compound	functional	remark	result
GaAs₁₋ₓPₓ (x = 0.125)/AlₓGa₁₋ₓAs (x = 0.5625) heterojunction grown on In₀.₁₂₅Al₀.₈₇₅As(001)	ML-HSE06 + SOC	this method failed a lab check	conduction-band offset (Al₀.₅₆₂₅Ga₀.₄₃₇₅As minus GaAs₀.₈₇₅P₀.₁₂₅) 0.34 eV
Ge/ZnₓMg₁₋ₓSe (x = 0.9375) heterojunction grown on GaAs(001)	ML-HSE06 + SOC	this method failed a lab check	conduction-band offset (Zn₀.₉₃₇₅Mg₀.₀₆₂₅Se minus Ge) 0.08 eV
InₓAl₁₋ₓAs (x = 0.5)/Al₀.₆₂₅Ga₀.₃₇₅As₀.₅₆₂₅P₀.₄₃₇₅ heterojunction grown on In₀.₅₆₂₅Al₀.₄₃₇₅P(110)	ML-HSE06 + SOC	this method failed a lab check	conduction-band offset (Al₀.₆₂₅Ga₀.₃₇₅As₀.₅₆₂₅P₀.₄₃₇₅ minus In₀.₅Al₀.₅As) 0.14 eV
AlP/AlₓGa₁₋ₓAs (x = 0.375) heterojunction grown on GaAs(110)	ML-HSE06 + SOC	this method failed a lab check	conduction-band offset (Al₀.₃₇₅Ga₀.₆₂₅As minus AlP) 0.52 eV
AlAs/Zn₀.₆₂₅Cd₀.₃₇₅S₀.₀₆₂₅Se₀.₉₃₇₅ heterojunction grown on GaAs(110)	ML-HSE06 + SOC	this method failed a lab check	conduction-band offset (Zn₀.₆₂₅Cd₀.₃₇₅S₀.₀₆₂₅Se₀.₉₃₇₅ minus AlAs) -0.48 eV
AlAs₁₋ₓSbₓ (x = 0.0625)/AlP heterojunction grown on GaAs(001)	ML-HSE06 + SOC	this method failed a lab check	conduction-band offset (AlP minus AlAs₀.₉₃₇₅Sb₀.₀₆₂₅) -0.43 eV
InAs/In₀.₄₃₇₅Al₀.₅₆₂₅As₀.₇₅P₀.₂₅ heterojunction grown on GaAs₀.₃₇₅P₀.₆₂₅(110)	ML-HSE06 + SOC	this method failed a lab check	conduction-band offset (In₀.₄₃₇₅Al₀.₅₆₂₅As₀.₇₅P₀.₂₅ minus InAs) 0.65 eV
In₀.₃₁₂₅Ga₀.₆₈₇₅As₀.₃₁₂₅Sb₀.₆₈₇₅/In₀.₃₇₅Al₀.₆₂₅As₀.₄₃₇₅Sb₀.₅₆₂₅ heterojunction grown on GaSb(110)	ML-HSE06 + SOC	this method failed a lab check	conduction-band offset (In₀.₃₇₅Al₀.₆₂₅As₀.₄₃₇₅Sb₀.₅₆₂₅ minus In₀.₃₁₂₅Ga₀.₆₈₇₅As₀.₃₁₂₅Sb₀.₆₈₇₅) 0.53 eV